# Output of a DFT surrogate for known or invented materials (not first-principles results)

ML-r2SCAN with HSE06 band edges run on Ba2HfO4 (space group I4/mmm, #139), hydrogen in an interstitial position, at the defect's most favorable μ limit (remark: further charges may be stable) finished: ΔHf (EF = E_VBM + Eg/2) = 0.85 eV
ML-r2SCAN with HSE06 band edges run on Al5P3Te3 (space group Pmm2, #25), phosphorus antisite on the tellurium site, at the defect's most favorable μ limit (remark: further charges may be stable) finished: ΔHf (EF = E_VBM + Eg/2) = 0.50 eV
an ML model of the study of a defect (r2SCAN+rVV10, against HSE06's band edges) run on Ga3AlAs4 (space group P-43m, #215), hydrogen in an interstitial position (remark: further charges may be stable) finished: defect formation energy for a midgap Fermi level, minimized over the allowed atomic chemical potentials = 2.18 eV
ML-r2SCAN+rVV10 with HSE06 band edges run on Sb6WO12 (space group R-3, #148), substitutional arsenic impurity at the oxygen site, at the defect's most favorable μ limit (remark: further charges may be stable) finished: ΔHf (EF = E_VBM + Eg/2) = 2.59 eV
ML-r2SCAN with HSE06 band edges run on Sc10CrMo2O24 (space group C2, #5), vacant oxygen site, at the defect's most favorable μ limit (remark: further charges may be stable) finished: ΔHf (EF = E_VBM + Eg/2) = -0.41 eV
ML-r2SCAN with HSE06 band edges run on CaAgF4 (space group I4/mcm, #140), substitutional oxygen impurity at the fluorine site, at the defect's most favorable μ limit (remark: further charges may be stable) finished: ΔHf (EF = E_VBM + Eg/2) = 2.17 eV
ML-r2SCAN with HSE06 band edges run on BaAl2Ge2O8 (space group C2/c, #15), substitutional silicon impurity at the aluminum site, at the defect's most favorable μ limit (remark: further charges may be stable) finished: ΔHf (EF = E_VBM + Eg/2) = -0.57 eV
ML-r2SCAN+rVV10 with HSE06 band edges run on Ca6Sb2AsP (space group P2_1/c, #14), substitutional sulfur impurity at the arsenic site, at the defect's most favorable μ limit (remark: further charges may be stable) finished: ΔHf (EF = E_VBM + Eg/2) = 0.67 eV
ML-r2SCAN with HSE06 band edges run on Ca3SiO (space group Pnma, #62), substitutional boron impurity at the silicon site, at the defect's most favorable μ limit (remark: further charges may be stable) finished: ΔHf (EF = E_VBM + Eg/2) = 2.08 eV
an ML model of the study of a defect (r2SCAN, against HSE06's band edges) run on Ga7YN8 (space group Pc, #7), substitutional magnesium impurity at the gallium site (remark: further charges may be stable) finished: defect formation energy for a midgap Fermi level, minimized over the allowed atomic chemical potentials = 0.68 eV
ML-r2SCAN with HSE06 band edges run on Al3NbO6 (space group P2_1/c, #14), substitutional carbon impurity at the oxygen site, at the defect's most favorable μ limit (remark: further charges may be stable) finished: ΔHf (EF = E_VBM + Eg/2) = 2.97 eV
ML-r2SCAN with HSE06 band edges run on NaInMn3O8 (space group P3m1, #156), indium antisite on the sodium site, at the defect's most favorable μ limit (remark: further charges may be stable) finished: ΔHf (EF = E_VBM + Eg/2) = 0.05 eV
an ML model of the study of a defect (r2SCAN, against HSE06's band edges, with one trapped carrier's self-interaction removed) run on KSi2P3 (space group C2/c, #15), substitutional antimony impurity at the silicon site (remark: further charges may be stable) finished: defect formation energy for a midgap Fermi level, minimized over the allowed atomic chemical potentials = 1.20 eV
an ML model of the study of a defect (r2SCAN, against HSE06's band edges, with one trapped carrier's self-interaction removed) run on Ca3Sn2S7 (space group Cmc2_1, #36), substitutional holmium impurity at the calcium site (remark: further charges may be stable) finished: defect formation energy for a midgap Fermi level, minimized over the allowed atomic chemical potentials = -0.39 eV
ML-r2SCAN with HSE06 band edges run on calcium metasilicate (CaSiO3) (space group P2_1/c, #14), substitutional gadolinium impurity at the calcium site, at the defect's most favorable μ limit (remark: further charges may be stable) finished: ΔHf (EF = E_VBM + Eg/2) = -1.15 eV
ML-r2SCAN with HSE06 band edges run on La4Al2O9 (space group P2_1/c, #14), substitutional carbon impurity at the oxygen site, at the defect's most favorable μ limit (remark: further charges may be stable) finished: ΔHf (EF = E_VBM + Eg/2) = 3.07 eV
an ML model of the study of a defect (r2SCAN, against HSE06's band edges, with one trapped carrier's self-interaction removed) run on C16H13NO5 (space group P-1, #2), lithium in an interstitial position (remark: further charges may be stable) finished: defect formation energy for a midgap Fermi level, minimized over the allowed atomic chemical potentials = 0.79 eV
an ML model of the study of a defect (r2SCAN, against HSE06's band edges, with one trapped carrier's self-interaction removed) run on CaGaAlO4 (space group P4_122, #91), vacant calcium site (remark: further charges may be stable) finished: defect formation energy for a midgap Fermi level, minimized over the allowed atomic chemical potentials = 1.78 eV
ML-r2SCAN+rVV10 with HSE06 band edges run on KNdS2 (space group R-3m, #166), substitutional carbon impurity at the sulfur site, at the defect's most favorable μ limit (remark: further charges may be stable) finished: ΔHf (EF = E_VBM + Eg/2) = 3.43 eV
ML-r2SCAN with HSE06 band edges run on Sc11O15N (space group P1, #1), hydrogen in an interstitial position, at the defect's most favorable μ limit (remark: further charges may be stable) finished: ΔHf (EF = E_VBM + Eg/2) = 0.61 eV
ML-r2SCAN+rVV10 with HSE06 band edges run on Bi6TeO12 (space group R-3), F on O's site, in the growth that favours it most (remark: further charges may be stable) finished: ΔHf (EF = E_VBM + Eg/2) = 0.35 eV
ML-r2SCAN with HSE06 band edges run on lanthanum copper oxyselenide (LaCuOSe) (space group P4/nmm, #129), substitutional fluorine impurity at the oxygen site, at the defect's most favorable μ limit (remark: further charges may be stable) finished: ΔHf (EF = E_VBM + Eg/2) = 0.81 eV
ML-r2SCAN with HSE06 band edges run on Ga4C3 (space group R-3m, #166), native gallium interstitial, at the defect's most favorable μ limit (remark: further charges may be stable) finished: ΔHf (EF = E_VBM + Eg/2) = 3.36 eV
an ML model of the study of a defect (r2SCAN, against HSE06's band edges) run on Hf3GeO8 (space group I-42m, #121), boron in an interstitial position (remark: further charges may be stable) finished: defect formation energy for a midgap Fermi level, minimized over the allowed atomic chemical potentials = 3.64 eV
ML-r2SCAN+rVV10 with HSE06 band edges run on Ga2SbP (space group P-4m2, #115), phosphorus antisite on the antimony site, at the defect's most favorable μ limit (remark: further charges may be stable) finished: ΔHf (EF = E_VBM + Eg/2) = -0.07 eV
ML-r2SCAN+rVV10 with HSE06 band edges run on Sc2TeSe2 (space group Immm), Ag on Sc's site, in the growth that favours it most (remark: further charges may be stable) finished: ΔHf (EF = E_VBM + Eg/2) = 1.03 eV
ML-r2SCAN with HSE06 band edges run on K2Ga2As3 (space group P21/c), Sn on As's site, in the growth that favours it most (remark: further charges may be stable) finished: ΔHf (EF = E_VBM + Eg/2) = 0.72 eV
ML-r2SCAN with HSE06 band edges run on Y2Si2O7 (space group P21/m), As on Si's site, in the growth that favours it most (remark: further charges may be stable) finished: ΔHf (EF = E_VBM + Eg/2) = 1.15 eV
ML-r2SCAN with HSE06 band edges run on Mn2Ga2Cu2Te3S3 (space group Cm, #8), substitutional fluorine impurity at the sulfur site, at the defect's most favorable μ limit (remark: further charges may be stable) finished: ΔHf (EF = E_VBM + Eg/2) = 1.57 eV
ML-r2SCAN with HSE06 band edges run on SrMg3(TiO3)4 (space group R32, #155), vacant oxygen site, at the defect's most favorable μ limit (remark: further charges may be stable) finished: ΔHf (EF = E_VBM + Eg/2) = -1.84 eV
ML-r2SCAN with HSE06 band edges run on IrPTe (space group Pbca, #61), substitutional oxygen impurity at the phosphorus site, at the defect's most favorable μ limit (remark: further charges may be stable) finished: ΔHf (EF = E_VBM + Eg/2) = 2.65 eV
an ML model of the study of a defect (r2SCAN, against HSE06's band edges) run on titanium cobalt antimonide (TiCoSb) (space group F-43m, #216), substitutional gold impurity at the cobalt site (remark: further charges may be stable) finished: defect formation energy for a midgap Fermi level, minimized over the allowed atomic chemical potentials = 0.83 eV